At the ML-r2SCAN level, amorphous Si73Pt24La3 oxide (remark: a learned potential made the glass) shows a form. energy of -2.64 eV per atom.
According to ML-r2SCAN+D3, Ga11S9Se70Si10 glass (remark: a learned potential made the glass) has a form. energy of -0.24 eV per atom.
At the ML-r2SCAN level, amorphous Al54Mg35Ga11 oxide (remark: a learned potential made the glass) shows a form. energy of -2.92 eV per atom.
At the ML-r2SCAN level, Si0.54Al0.46O1.77 glass (remark: a learned potential made the glass) shows a form. energy of -2.99 eV per atom.
At the ML-r2SCAN level, Si0.63Sr0.23Ta0.14O1.84 glass (remark: a learned potential made the glass) shows a form. energy of -3.03 eV per atom.
At the ML-r2SCAN+D3 level, amorphous Ge23Ga6Si5Te47S19 (remark: a learned potential made the glass) shows a form. energy of -0.12 eV per atom.
At the ML-r2SCAN level, Si0.95Mg0.05OxNy glass (N/(N+O) = 0.16) (remark: a learned potential made the glass) shows a form. energy of -2.54 eV per atom.
According to ML-r2SCAN, GaOxNy glass (N/(N+O) = 0.1) (remark: a learned potential made the glass) has a form. energy of -2.08 eV per atom.